# Neural-network predictions (not simulated directly)

| formula | space group | method | plasma frequency [eV] |
|---|---|---|---|
| Mg12In9Ir4Rh2 | Cmmm | ML-DFT-r2SCAN | 3.97 |
| BaPt2ZnGa | I-4m2 | ML-DFT-r2SCAN | 4.99 |